Approximate values from a learned model:

ML-r2SCAN+rVV10 gives the (001) face of AuPS (Pnma, No. 62) an IP of 5.1 eV. ML-r2SCAN+rVV10 gives the (110) face of Nd₂SnO₅ (C2/c, No. 15) (remark: 4f levels left out) an IP of 5.9 eV.